Task: estimate the ML-r2SCAN result for SrAl11Pt (C2/m).
Answer: reflectance (λ = 650 nm) 77.9 %

Q: What does ML-r2SCAN+rVV10 give for Ag(111) deposited on NiSi(210) (MnP structure)?
A: The equilibrium interface separation deq is 1.84 Å.

Task: estimate the ML-r2SCAN result for orthorhombic As5 Ba2 Cu3 (Ibam).
Answer: resistivity–mean free path product (ρλ) 27.4 ×10⁻¹⁶ Ω m²

Task: estimate the ML-r2SCAN+rVV10 with HSE06 band edges result for a Pd7Se2(100) (P21/c)/Nd2O2Te(103) (I4/mmm) stack (remark: this method failed a lab check; 4f levels left out).
Answer: p-SBH 0.74 eV